Approximate values from a learned model for possibly hypothetical materials (not first-principles results)

Compound, Symmetry, Functional, Conduction-band effective mass [m₀]
InGa₂BS₆, "C2/c, #15", ML-DFT-r2SCAN, 0.43